ML estimates for known or invented materials.

monoclinic Sr₂Si₃O₈ (P2₁/c)
functional: ML-r2SCAN+U, with HSE06's ε∞
ε(0): 7.3

tetragonal Al₂TeO₆ (P4/nmm)
functional: ML-r2SCAN+U
ε(0): 10.1

C12H11BrO4S (P-1)
functional: ML-r2SCAN meta-GGA
ε(0): 3.98

rhombohedral gallium copper oxide GaCuO₂ (R3̄m)
functional: ML-r2SCAN meta-GGA
ε(0): 10.1